Surrogate-model predictions

Cd(0001) on TiSi2(111) (C49 structure); ML-predicted r2SCAN+rVV10 (remark: this method has passed no lab check, and failed one on pairs that react); work of separation: 1.2 J/m²
NdCd(100) [Pm-3m] grown on Zr3O(10-11) [R-3c]; ML-predicted r2SCAN+rVV10; work of separation: 2.7 J/m²
nickel monoaluminide (110) [Pm-3m] grown on molybdenum disulfide (0001) [P63/mmc]; ML-predicted r2SCAN+rVV10 (remark: this method failed a lab check: work of separation); work of separation: 0.5 J/m²
cadmium(10-10) [P63/mmc] grown on SrZn2P2(10-11) [P-3m1]; ML-predicted r2SCAN+rVV10 (remark: this method failed a lab check: work of separation); work of separation: 0.7 J/m²
dihafnium silicide (101) [I4/mcm] grown on silver(100) [Fm-3m]; ML-predicted r2SCAN+rVV10; work of separation: 2.5 J/m²
Pm-3m HoHg(100) on Pnma TiSi(001); ML-predicted r2SCAN+rVV10; work of separation: 2.7 J/m²
P6/mmm YCo5(10-10) on P63/mmc CuS(0001); ML-predicted r2SCAN+rVV10; work of separation: 3.6 J/m²
I4/mmm TiAl3(112) on P63/mmc Hf(10-10); ML-predicted r2SCAN+rVV10; work of separation: 3.5 J/m²